Neither calculated nor measured, every value below is a machine-learned model's estimate of what the named method would find. Some random noise has been added.

For a Pd–F defect pair ($\mathrm{Pd_{i}}$–$\mathrm{F_{i}}$) in zinc-blende Si$_{0.5}$Ge$_{0.5}$ (an ordered alloy), the E$_{b}$ (neutral pair from neutral constituents, energy cost of separating the pair) at the surrogate HSE level of theory is 1.0 eV.
Surrogate r²SCAN+rVV10 puts the relaxed work of separation for the Tl(0001)/W2C(111) (ζ-Fe2N type) interface with 4.8 atoms of B per square nanometre (remark: this method has passed no lab check, and failed one on pairs that react) at 1.5 J m⁻².
Surrogate HSE puts the binding energy (positive if they attract) (between neutral defects) for the (Ag_{Ge} + C_{Ge}) complex in diamond-cubic germanium (Fd-3m, #227) at 0.73 eV.
Modelling an interface between TaGe2 and Si(001) containing P on a host lattice site (remark: an idealized interface) with surrogate r²SCAN, one finds that the segregation energy (energy change on moving the dopant from inside the semiconductor to its most stable interface site) is about -1.06 eV.
